Machine-learning estimates, not calculations

crystal  case  theory  remark  result
4H-SiC  vanadium in an interstitial position complexed with a carbon-on-silicon antisite defect  estimated HSE06  -  binding energy (positive if they attract) (between neutral defects) 1.89 eV
monoclinic HfO2  P at a Hf site paired with a vacancy on the O site  ML-HSE06  shallow levels aren't counted  -1/-2 thermodynamic level below the CBM 0.9 eV